Approximate values: calculated results with some random noise added.

The entry for In₀.₅Al₀.₅P on In₀.₅Ga₀.₅P(001) with H incorporated interstitially at the interface (sheet concentration of 1.55×10¹⁴ atoms/cm²) records the approximate DFT-r2SCAN energy relative to the main interface site (as an interstitial, in the interior of In0.5Al0.5P) as about 0.12 eV.
The entry for Al_Ga or Al_In at the In₀.₂₅Ga₀.₇₅As/GaAs(001) interface (sheet concentration of 1.56×10¹⁴ atoms/cm²) records the approximate DFT-r2SCAN segregation energy (from the interior of GaAs) as -0.01 eV.
The binding energy (positive if they attract) (between neutral defects) for the C(O)-Fᵢ associate in monoclinic ZrO₂ (P2₁/c, No. 14) (remark: C_O–F_i(0) can rearrange into a lower defect; the host may rearrange around C_O–F_i(0); C_O–F_i can rearrange into a lower defect; the host may rearrange around F_i(0); F_i can rearrange into a lower defect), according to approximate DFT-HSE06, is 3.32 eV.
The approximate DFT-HSE06 metastable transition level below conduction band (-2/-3) for the P(Si)-P(Si) associate in HfSiO₄ (I4₁/amd, No. 141) is about 0.15 eV.
The predicted shift of the band offsets (Si0.75Ge0.25 less Si) for Pb replacing Ge or Si at the interface between Si₀.₇₅Ge₀.₂₅ and the Si(110) substrate (sheet concentration of 0.6×10¹⁴ atoms/cm²) (remark: the alloy is an ordered stand-in), using approximate DFT-r2SCAN, is about 0.0 eV.
As for Nb on Hf's site next to Sn on Hf's site in monoclinic HfO2 (P21/c), the binding energy (positive if they attract) (Fermi level at the conduction band's bottom) with approximate DFT-HSE06 comes out at about -0.23 eV.
Applied to the La(Zr)-Ti(Hf) associate in HfZrO₄ (Pc, No. 7, ordered alloy phase), approximate DFT-HSE06 gives the binding energy (positive if they attract) (La_Zr(-1) + Ti_Hf(0) → La_Zr–Ti_Hf(-1)) as 0.00 eV.
For H migration by the interstitial mechanism in Ti (P63/mmc, hcp), we find the approximate DFT-r2SCAN migration barrier (in all three dimensions) to be about 0.64 eV.
We report the approximate r²SCAN (Ansatz, relaxing) segregation energy per defect for the Σ3 twist (110) molybdenum grain boundary with S substituting for Mo at the site of small atomic volume as -1.41 eV.
Our approximate DFT-r2SCAN estimate of the migration barrier (within the (0 0 1) plane) for Cu migration by the vacancy mechanism in ZnO (P63mc, wurtzite, on Zn's site, paired with a vacancy of Zn, charge -2, unpaired electrons: 1) is 0.9 eV.
The approximate DFT-HSE06 migration barrier (along [1 0 1]) for Co migration by the interstitial mechanism in ZrO2 (P21/c, monoclinic, charge +2, unpaired electrons: 1) (remark: If the spin changes on the way, to 3 unpaired electrons, the barrier in r2SCAN could be as low as 2.90 eV; If the spin changes on the way, to 3 unpaired electrons, the barrier in HSE06 could be as low as 2.59 eV) is 3.65 eV.
Applied to Al₀.₅Ga₀.₅As on GaAs(001) with F incorporated interstitially at the interface (sheet concentration of 1.56×10¹⁴ atoms/cm²), approximate DFT-HSE06 gives the partition energy (inside Al0.5Ga0.5As less inside GaAs) as about -0.89 eV.
